Estimated by a model fitted to DFT

## Pu2C3-type yttrium sesquicarbide (110)/pyrite-type copper disulfide (110) interface
ML-predicted r2SCAN+rVV10 results
work of separation: 3.25 J/m²

## rutile ruthenium dioxide (100)/β-Mo2N(101) interface
ML-predicted r2SCAN+rVV10 results
work of separation: 5.1 J/m²